Estimated by a model fitted to DFT

formula; symmetry; system; theory; migration barrier [eV]
zinc-blende ZnS; -; zinc-vacancy-assisted migration of zinc-site rhenium, charge state -1; ML-predicted DFT-r2SCAN; 1.88
C; Fd-3m; Ti migration by the interstitial mechanism, diamond-cubic, charge +1; ML-estimated DFT-HSE06; 1.85
SiC; P63mc; O migration by the vacancy mechanism, 4H, on C's site, paired with a vacancy of C, charge +1; ML-predicted DFT-r2SCAN; 3.75
wurtzite zinc oxide; -; interstitial germanium (Ge_i) diffusion, charge state 0; estimated DFT-r2SCAN; 0.84
orthorhombic yttrium fluoride; -; interstitial hafnium (Hf_i) diffusion, charge state +4; ML-DFT-r2SCAN; 2.3
tetragonal zirconia; -; interstitial zinc (Zn_i) diffusion, charge state +2; ML-DFT-r2SCAN; 1.73
rock-salt magnesium oxide; -; interstitial carbon (C_i) diffusion, charge state +2; ML-estimated DFT-r2SCAN; 2.22
diamond-cubic silicon; -; interstitial platinum (Pt_i) diffusion, charge state +1; estimated DFT-r2SCAN; 0.36
zinc-blende gallium arsenide; -; arsenic-vacancy-assisted migration of arsenic-site fluorine, charge state +3; surrogate DFT-r2SCAN; 2.31
GaSb; F-43m; Mn migration by the interstitial mechanism, zinc-blende, charge +3; ML-predicted DFT-r2SCAN; 0.91
zinc-blende ZnTe; -; interstitial iron (Fe_i) diffusion, charge state +1; surrogate DFT-HSE06; 0.43
α-quartz germanium dioxide; -; interstitial silver (Ag_i) diffusion, charge state +2; ML-estimated DFT-r2SCAN; 0.23
rhombohedral lithium tantalate; -; interstitial selenium (Se_i) diffusion, charge state 0; ML-DFT-HSE06; 0.91
zircon-type ZrSiO4; -; interstitial indium (In_i) diffusion, charge state +3; surrogate DFT-r2SCAN; 0.37
fluorite-type calcium fluoride; -; interstitial antimony (Sb_i) diffusion, charge state +3; ML-predicted DFT-r2SCAN; 2.01
Y3Al5O12; Ia-3d; Hf migration by the interstitial mechanism, garnet, charge +2; surrogate DFT-HSE06; 1.25